Machine-learning estimates, not calculations

cubic La (110) on an YIr₂ (100) substrate by ML-r²SCAN+rVV10 => work of separation 3.7 J/m²
Pt (111) on a ScCl₃ (0001) substrate by ML-r²SCAN+rVV10 (remark: this method failed a lab check: work of separation) => work of separation 0.4 J/m²
TiC (100) on an InSb (100) substrate by ML-r²SCAN+rVV10 (remark: this method failed a lab check: work of separation) => work of separation 0.9 J/m²
Ta (110)/ζ-Fe2N-structured V₂C (111) by ML-r²SCAN+rVV10 (remark: this method has passed no lab check, and failed one on pairs that react) => work of separation 4.5 J/m²
IrGe (001) on a WC (101̄0) substrate by ML-r²SCAN+rVV10 => work of separation 3.1 J/m²
Pd (100) on a Ta₂C (011̄1) substrate by ML-r²SCAN+rVV10 => work of separation 4.4 J/m²
Pnma Cr3C(010) on Cmcm NbB(010) by ML-r²SCAN+rVV10 => work of separation 5.6 J/m²
Ti₃AlC₂ (0001) on an YB₂ (101̄1) substrate by ML-r²SCAN+rVV10 => work of separation 3.1 J/m²
CaSb₂O₆ (101̄2) on a Rb₂PtS₂ (001) substrate by ML-r²SCAN+rVV10 => work of separation 0.7 J/m²
NiS (112̄0) on an Y₃Ge₄ (001) substrate by ML-r²SCAN+rVV10 => work of separation 2 J/m²
MoSi₂ (101) on a SrN₆ (001) substrate by ML-r²SCAN+rVV10 (remark: this method failed a lab check: work of separation) => work of separation 0.9 J/m²
TiSi₂ (010) [Fddd] on an ilmenite-type CaSnO₃ (011̄2) substrate by ML-r²SCAN+rVV10 (remark: this method failed a lab check: work of separation) => work of separation 1.8 J/m²
GdTaO₄ (001) on a PdSe₂ (001) substrate by ML-r²SCAN+rVV10 => work of separation 0.3 J/m²
P-3m1 Zr5Te6(11-20) on P4/mbm Nb3Si2(100) by ML-r²SCAN+rVV10 => work of separation 3.3 J/m²
Cu₃Au (100) on a TiW (111) [bcc (111)] substrate by ML-r²SCAN+rVV10 => work of separation 4.1 J/m²
YNi₂ (100) on a Bi₂Ru₂O₇ (100) substrate by ML-r²SCAN+rVV10 => work of separation 5 J/m²